crystal & method & remark & electron barrier [eV] \\
\hline
hexagonal Si3N4(0001) contacted by YPt3(111) & ML-r²SCAN+rVV10 with HSE06 band edges & this method failed a lab check & 4.51 \\
SnTe(100) contacted by TbAs(100) & ML-r²SCAN+rVV10 with HSE06 band edges & this method failed a lab check; 4f levels left out & 0.44 \\
Fm-3m YSb(100) on Pnma SrV2O6(001) & ML-r²SCAN+rVV10 with HSE06 band edges & this method failed a lab check & 0.48 \\
Ba2ZnBi2(010) contacted by NiGe(011) & ML-r²SCAN+rVV10 with HSE06 band edges & this method failed a lab check & 0.16 \\
rhombohedral Al2O3(11-23) contacted by ZrTe2(0001) & ML-r²SCAN+rVV10 with HSE06 band edges & this method failed a lab check & 5.58 \\
PrBr3(10-10) contacted by Pd(111) & ML-r²SCAN+rVV10 with HSE06 band edges & this method failed a lab check; 4f levels left out & 1.57 \\
SiO2(100) (I-42d) contacted by IrO2(100) & ML-r²SCAN+rVV10 with HSE06 band edges & this method failed a lab check & 4.41 \\
P63mc MoN(10-10) on P63/m Si3N4(10-10), fit 2 & ML-r²SCAN+rVV10 with HSE06 band edges & this method failed a lab check & 3.52 \\
Ge(110) contacted by PrPt2(110) & ML-r²SCAN+rVV10 with HSE06 band edges & this method failed a lab check; 4f levels left out & 0.68 \\
P42/mnm MoO2(100) on Fd-3m C(110) & ML-r²SCAN+rVV10 with HSE06 band edges & this method failed a lab check & 3.95 \\
FeSe2(001) contacted by Ir(111) & ML-r²SCAN+rVV10 with HSE06 band edges & this method failed a lab check & 1.08 \\
CdGeAs2(110) contacted by FePt(001) & ML-r²SCAN+rVV10 with HSE06 band edges & this method failed a lab check & -0.09 \\
P63/mmc Hf(10-10) on I-4 ZnGa2S4(100) & ML-r²SCAN+rVV10 with HSE06 band edges & this method failed a lab check & 1.26 \\
BaHBr(001) contacted by CuS(0001) & ML-r²SCAN+rVV10 with HSE06 band edges & this method failed a lab check & 1.60 \\
GaP(110) contacted by PdSi(101) & ML-r²SCAN+rVV10 with HSE06 band edges & this method failed a lab check & 1.36 \\
BaGeO3(001) contacted by RuAl(110) & ML-r²SCAN+rVV10 with HSE06 band edges & this method failed a lab check & 0.94 \\
YInO3(11-20) contacted by Ti2AlC(0001) & ML-r²SCAN+rVV10 with HSE06 band edges & this method failed a lab check & 0.07 \\
RbF(100) contacted by TaSi2(0001), lattice match 2 & ML-r²SCAN+rVV10 with HSE06 band edges & this method failed a lab check & 1.25 \\
Al4C3(0001) contacted by In(101) & ML-r²SCAN+rVV10 with HSE06 band edges & this method failed a lab check & 0.72 \\
cubic C(100) contacted by LaB6(111), lattice match 3 & ML-r²SCAN+rVV10 with HSE06 band edges & this method failed a lab check & 4.47 \\
MgO(100) contacted by NiGe(101) & ML-r²SCAN+rVV10 with HSE06 band edges & this method failed a lab check & 3.53 \\
MnF2(100) contacted by Ag3Sn(001) & ML-r²SCAN+rVV10 with HSE06 band edges & this method failed a lab check & 2.27 \\
I4/mcm CuAl2(110) on R3m InSe(0001) & ML-r²SCAN+rVV10 with HSE06 band edges & this method failed a lab check & -0.21 \\
Fd-3m YRh2(110) on I4/mmm Bi2O2Se(103) & ML-r²SCAN+rVV10 with HSE06 band edges & this method failed a lab check & -0.40 \\